an ML model of the study of adsorption in HSE06 (starting from r2SCAN's structures) predicts that PbTb4Te3 (010) in #65 has an E_ads(H) from HSE06 of 0.05 eV.

ML-RPBE predicts that LuSiO4 (110) in #15 has a RPBE-calculated nitrogen adsorption energy ΔE_N* of 2.30 eV.

ML-r2SCAN predicts that Ag2SiSe3 (101) in #44 has a ΔE_CH3* (r2SCAN) of 0.47 eV.

ML-RPBE predicts that Pu3Ti8O20 (111) in #12 has a RPBE-calculated hydrogen adsorption energy ΔE_H* of -0.32 eV.